formula & symmetry & system & functional & remark & charge-state transition level (+/0) referenced to the VBM [eV] \\
\hline
Cu$_3$VO$_4$ & P-43m, cubic & v$_{\mathrm{V}}$ & ML-r2SCAN with HSE06 band edges & further charges may be stable & 0.50 \\
Na2Nb4O11 & R-3c & O vacancy & ML-r2SCAN with HSE06 band edges & further charges may be stable & 4.03 \\
Ca$_5$Ge$_3$O$_{11}$ & P-1, triclinic & F$_{\mathrm{O}}$ & ML-r2SCAN with HSE06 band edges & further charges may be stable & 3.85 \\
Mg$_3$ZnO$_4$ & Pm-3m, cubic & N$_{\mathrm{O}}$ & ML-DFT-HSE06 & further charges may be stable & 0.55 \\
Cd$_3$ZnTe$_4$ & I-42m, tetragonal & La$_{\mathrm{Zn}}$ & ML-r2SCAN+rVV10 with HSE06 band edges & further charges may be stable & 1.68 \\
Mg$_3$B$_6$C$_8$ & P6$_3$, hexagonal & H$_{\mathrm{i}}$ & ML-r2SCAN with HSE06 band edges & further charges may be stable & 1.20 \\
Hf$_7$ZrO$_{16}$ & P-1, triclinic & Cr$_{\mathrm{Zr}}$ & ML-DD-RSH-CAM & further charges may be stable & 0.86 \\
NaBa$_2$ReN$_4$ & P2$_1$/m, monoclinic & Re$_{\mathrm{i}}$ & ML-r2SCAN with HSE06 band edges & further charges may be stable & 2.03 \\
KLiPbS$_2$ & C2/m, monoclinic & Li$_{\mathrm{i}}$ & ML-r2SCAN with HSE06 band edges & further charges may be stable & 2.37 \\
InSe & P63/mmc & Br on Se's site & ML-r2SCAN+rVV10 with HSE06 band edges & further charges may be stable & 1.17 \\
AgGaO$_2$ & P6$_3$/mmc, hexagonal & Cl$_{\mathrm{O}}$ & ML-DFT-HSE06 & further charges may be stable & 2.10 \\
RbGdW$_2$O$_8$ & C2/c, monoclinic & Ti$_{\mathrm{Gd}}$ & ML-r2SCAN with HSE06 band edges & further charges may be stable & 3.56 \\
Li$_2$O$_2$ & C2/m, monoclinic & N$_{\mathrm{O}}$ & ML-DFT-HSE06 & further charges may be stable & 1.23 \\
BaIn2O4 & P21/m & Sn on In's site & ML-DFT-HSE06 & further charges may be stable & 3.75 \\
AgO$_5$SbSn & C2/c & vacant antimony site & ML-r2SCAN with HSE06 band edges & further charges may be stable & 0.51 \\
BaSb$_2$S$_6$ & P-31m, trigonal & Te$_{\mathrm{Sb}}$ & ML-r2SCAN with HSE06 band edges & further charges may be stable & 1.49 \\
AgVO$_3$ & Cm, monoclinic & vanadium self-interstitial & ML-DFT-HSE06 & further charges may be stable & 1.91 \\
GaAl$_2$As$_3$ & Cc, monoclinic & Be$_{\mathrm{Ga}}$ & ML-r2SCAN with HSE06 band edges & further charges may be stable & 0.01 \\
SrBa$_3$Sn$_2$ & Pmc2$_1$, orthorhombic & Ba$_{\mathrm{i}}$ & ML-r2SCAN with HSE06 band edges & further charges may be stable & 0.41 \\
Ca2PtO4 & Pbam & interstitial Pt & ML-r2SCAN with HSE06 band edges & further charges may be stable & 1.53 \\
CaMgSi2O6 & C2/c & N on O's site & ML-DD-RSH-CAM & further charges may be stable & 2.85 \\
Zn2GaPS2 & Cmc21 & interstitial S & ML-r2SCAN with HSE06 band edges & further charges may be stable & 0.60 \\
Ag2VO2(AsO4) & P-1 & interstitial H & ML-r2SCAN with HSE06 band edges & further charges may be stable & 1.93 \\
MgSeO4 & Cmcm & Cl on O's site & ML-r2SCAN with HSE06 band edges & further charges may be stable & 2.77 \\
SrBe$_2$N$_2$ & I4/mcm, tetragonal & S$_{\mathrm{N}}$ & ML-DFT-HSE06 & further charges may be stable & 3.10 \\
In2ErN3 & Cmc21 & Er vacancy & ML-DFT-HSE06 & further charges may be stable; 4f levels left out & 1.43 \\
CrO$_6$Te & P2$_1$ & phosphorus at the chromium position & ML-DD-RSH-CAM & further charges may be stable & 2.03 \\
Sb2Se3 & C2/m & Br on Se's site & ML-DFT-HSE06 & further charges may be stable & 0.82 \\
BeGa2Se4 & I-4 & interstitial Ga & ML-r2SCAN with HSE06 band edges & further charges may be stable & 2.59 \\
BaFe2O4 & Fd-3m & Si on Fe's site & ML-DFT-HSE06 & further charges may be stable & 2.83 \\
rock salt AlN & - & Si$_{\mathrm{N}}$ & ML-DFT-HSE06 & further charges may be stable & 1.97 \\
NaAlF4 & C2/c & interstitial Ca & ML-r2SCAN with HSE06 band edges & further charges may be stable & 8.58 \\